Estimated by a model fitted to DFT

cubic In2O3 (110)/rhombohedral Ba2BiSbO6 (10-14) interface
functional: ML-predicted r2SCAN+rVV10
work of separation: 1.23 J m⁻²

antiperovskite Ti3InN (100)/orthorhombic PtGe (011) interface
functional: ML-predicted r2SCAN+rVV10
work of separation: 3.02 J m⁻²